Read every value below as a machine-learned estimate of what the stated method would give, not as a calculation or measurement. Some random noise has been added.

Within ML-estimated DFT (r2SCAN), the relaxed interfacial work of separation for the interface between In(101) and ZrO2(210) (polar orthorhombic hafnia structure) containing B at an areal density of 11.2 nm^-2 (remark: not checked against measurements) comes to 0.44 J/m2.
For a system consisting of an extra Al atom between lattice sites at the plane of contact between amorphous Zr0.6Tm0.4O1.54N0.17 and Si(100) (remark: an idealized interface; a learned potential made the glass), the ML-estimated DFT (r2SCAN) dopant segregation energy is -6.9 eV.
Turning to Re on Ge's site next to interstitial Na in diamond-cubic Ge (Fd-3m), the ML-estimated hybrid DFT (HSE06) complex binding energy (energy cost of separating the pair) for neutral defects amounts to 1.0 eV.
In ML-estimated DFT (r2SCAN), the solute segregation energy (energy with the dopant at its preferred interface site less that with it in the semiconductor) associated with one Si atom in place of a host Ge atom located at the Ge(111)/TaN (rock salt) boundary (remark: an idealized interface) is -0.6 eV.
Result for interstitial N next to interstitial Pt in ceria (CeO2) (Fm-3m), ML-estimated hybrid DFT (HSE06) level, binding energy (positive if they attract) (between neutral defects): 3.6 eV.
This section concerns an interstitial F atom at the interface that Si(100) forms with ZrCr2 (remark: an idealized interface), whose interfacial segregation energy (energy at the preferred interface site, taking the semiconductor interior as zero) in ML-estimated DFT (r2SCAN) is -1.7 eV.
Here the work of separation (relaxed, with the impurity staying on whichever surface gives the lower energy) for the Bi(0001)/Mo-terminated SrMoO3(001) (cubic perovskite structure) boundary decorated with P at an areal density of 10.9 nm^-2 (remark: this method has passed no lab check, and failed one on pairs that react) is given by ML-estimated r2SCAN+rVV10 as 0.58 J/m2.
Question: For Te substituting for Si sitting between the AuSn film and the Si(100) surface (remark: an idealized interface), what is the interface segregation energy in ML-estimated DFT (r2SCAN)? Answer: -1.96 eV.
Applied to zinc at the germanium position complexed with the copper interstitial in zincblende Si$_{0.5}$Ge$_{0.5}$ (ordered alloy), ML-estimated hybrid DFT (HSE06) gives the binding energy (positive if they attract) (between neutral defects) as about 1.77 eV.
At the ML-estimated DFT (r2SCAN) level, the dopant segregation energy (best interface site relative to the semiconductor interior, negative if the interface is preferred) for the TiB/Si(100) heterointerface hosting the Ga-on-Si substitution (remark: an idealized interface) is -1.3 eV.
[ML-estimated hybrid DFT (HSE06)] The vacancy-dopant cluster binding energy (amount by which the neutral cluster lies below all its isolated neutral parts) for a vacancy whose nearest neighbours include two S and one Si in α-Ge is 4.7 eV.
ML-estimated DFT (r2SCAN) predicts the segregation energy per dopant atom for S occupying one Si site at the interface of NiGe on Si(110) (remark: an idealized interface) to be -2.4 eV.
The ML-estimated hybrid DFT (HSE06) prediction for the binding energy (isolated defects minus complex) for neutral defects of the Li–Cu complex (Li_i–Cu_i) in cubic gallium(III) arsenide is about 0.84 eV.
